ML-r2SCAN meta-GGA gives triclinic Re<sub>6</sub>Cu<sub>3</sub>NbMg<sub>3</sub>O<sub>15</sub> (102) (P-1, No. 2) (from the bulk band edges) an ionization potential of 4.31 eV.
ML-r2SCAN+rVV10 predicts that Cs4Rb4As2BrCl (P21) has a formation energy of -1.06 eV/atom.
ML-r2SCAN+rVV10 gives cubic InSb(100) on hexagonal Ho(10-11) (remark: this method failed a lab check) a work of separation of 2.46 J/m².
ML-r2SCAN with hybrid band edges predicts that amorphous Hf1O1.22N0.52 on monolayer WSe2 (remark: a learned potential made the glass; this method failed a lab check) has an electron barrier of 1.23 eV.
an ML model of a dielectric-dependent hybrid with spin–orbit coupling gives the SrSnO<sub>3</sub>–Ca<sub>0.5</sub>Ba<sub>0.5</sub>HfO<sub>3</sub> heterointerface, coherently strained to (001)-oriented SrTiO<sub>3</sub> (remark: this method failed a lab check) an electron barrier from the first layer into the second of 1.64 eV.
ML-r2SCAN meta-GGA gives O in the Au matrix (T = 650 K) a free energy of segregation to grain boundaries of -0.37 eV.
ML-r2SCAN meta-GGA gives monoclinic BaSrB<sub>2</sub>O<sub>5</sub> (C2/c, No. 15) (remark: without LO-TO splitting) a highest zone-center phonon of 1410 cm-1.
ML-r2SCAN+rVV10 gives the TaS<sub>2</sub>–ZrS<sub>2</sub> monolayer interface a unrelaxed work of separation of 0.26 J/m².